Estimated by a model fitted to DFT

Calculations on Pb(001) bonded to TiAl-terminated antiperovskite-type Ti₃AlC(001) with estimated r2SCAN+rVV10 (remark: this method has passed no lab check, and failed one on pairs that react) yield a work of separation of 1.6 J/m².
With estimated r2SCAN+rVV10, we obtain for the orthorhombic HfTe₅(010)/hexagonal TaB₂(0001) interface a work of separation of 1.48 J/m².
With estimated r2SCAN+rVV10, we obtain for F-43m ZnS(111)A on P-3m1 BaMg2As2(0001) a work of separation of 0.74 J/m².
With estimated r2SCAN+rVV10, we obtain for the orthorhombic V₃B₄(001)/tetragonal PdHg(101) interface a work of separation of 3.14 J/m².